These calculated values have been blurred a little, so none is exact

Crystal, Space group, System, Theory, Remark, Transition level above valence band (0/-2) [eV]
monoclinic HfO2, P21/c, In on Hf's site next to interstitial F, approximate hybrid DFT (HSE06), In_Hf–F_i(0) can rearrange into a lower defect; the host may rearrange around In_Hf–F_i(0); In_Hf–F_i can rearrange into a lower defect, 1.75